Surrogate-model predictions

compound & symmetry & system & functional & result \\
\hline
monoclinic ZrO$_{2}$ & P2$_{1}$/c & interstitial vanadium atom adjacent to an interstitial K atom & ML-estimated HSE06 & binding energy (positive if they attract) (K_i(+1) + vanadium_i(0) → K_i–vanadium_i(+1)) 0.19 eV \\
hafnon (HfSiO$_{4}$) & - & (Ti$_{Hf}$–Ga$_{O}$) defect complex & ML-predicted HSE06 & binding energy (positive if they attract) (Ga_O(-1) + Ti_Hf(0) → Ga_O–Ti_Hf(-1)) 1.36 eV \\
monoclinic HfO2 & P21/c & Ca on Hf's site next to Ca on Hf's site & ML-estimated HSE06 & binding energy (positive if they attract) (Ca_Hf(0) + Ca_Hf(0) → Ca_Hf–Ca_Hf(0)) 0.58 eV \\
zinc-blende GaSb & F-43m & Nb on Ga's site next to Ta on Ga's site & surrogate HSE06 & binding energy (positive if they attract) (Nb_Ga(0) + Ta_Ga(0) → Nb_Ga–Ta_Ga(0)) 0.07 eV \\
wurtzite GaN & P63mc & Lu on Ga's site next to P on N's site & ML-predicted HSE06 & binding energy (positive if they attract) (between neutral defects) -0.41 eV \\
sphalerite (ZnS) & - & (Mn$_{i}$–V$_{Zn}$) defect complex & ML-estimated HSE06 & binding energy (positive if they attract) (Fermi level at the conduction band's bottom) 1.1 eV \\
monoclinic ordered Hf$_{0.5}$Zr$_{0.5}$O$_{2}$ & Pc & (Si$_{Hf}$–Na$_{Hf}$) defect complex, chemically ordered alloy & estimated HSE06 & binding energy (positive if they attract) (Na_Hf(0) + Si_Hf(0) → Na_Hf–Si_Hf(0)) 1.41 eV \\
2H-WSe2 & P63/mmc & Ag on W's site next to Mo on W's site & estimated HSE06 & binding energy (positive if they attract) (Ag_W(-3) + Mo_W(0) → Ag_W–Mo_W(-3)) -0.16 eV \\
fluorite CeO$_{2}$ & - & (Sc$_{Ce}$–Nb$_{Ce}$) defect complex & ML-predicted HSE06 & binding energy (positive if they attract) (Nb_Ce(0) + Sc_Ce(-1) → Nb_Ce–Sc_Ce(-1)) 0.28 eV \\
diamond cubic Si & Fd-3m & interstitial F next to interstitial Ni & estimated HSE06 & binding energy (positive if they attract) (between neutral defects) 0.21 eV \\
zinc-blende GaAs & - & (La$_{Ga}$–C$_{As}$) defect complex & ML-estimated HSE06 & binding energy (positive if they attract) (C_As(-1) + La_Ga(0) → C_As–La_Ga(-1)) 0.39 eV \\
cubic Y2O3 & Ia-3 & Ga on O's site next to a vacancy of O & ML-HSE06 & binding energy (positive if they attract) (Fermi level at the conduction band's bottom) 0.82 eV \\
alpha-Al$_{2}$O$_{3}$ & - & (Te$_{O}$–Li$_{Al}$) defect complex & ML-predicted HSE06 & binding energy (positive if they attract) (Li_Al(0) + Te_O(+2) → Li_Al–Te_O(+2)) 4.77 eV \\
zinc-blende InP & F-43m & Ge on In's site next to interstitial P & ML-HSE06 & binding energy (positive if they attract) (between neutral defects) 1.18 eV \\
diamond-cubic Ge & Fd-3m & interstitial vanadium atom adjacent to a Si substitutional & ML-predicted HSE06 & binding energy (positive if they attract) (Fermi level at mid-gap) 0.12 eV \\
beta-Ga$_{2}$O$_{3}$ & - & (Cu$_{i}$–Al$_{Ga}$) defect complex & ML-HSE06 & binding energy (positive if they attract) (Fermi level at the host's own trapped hole's level) 0.02 eV \\